Machine-learning estimates, not calculations

Formula	Theory	Work of separation [J/m²]
Im-3m Nb(111) on Pm-3m SrHg(111)	ML-predicted r2SCAN+rVV10	2.1
Pm-3m MgPd(110) on P-3m1 Ta2C(01-11)	ML-predicted r2SCAN+rVV10	2.6
P63/mcm Hf5Al3N(0001) on I4/mmm MoSi2(110)	ML-predicted r2SCAN+rVV10	3.6
monoclinic Ga$_{2}$O$_{3}$(100)/Ge$_{2}$ON$_{2}$(100) interface	ML-predicted r2SCAN+rVV10	1.1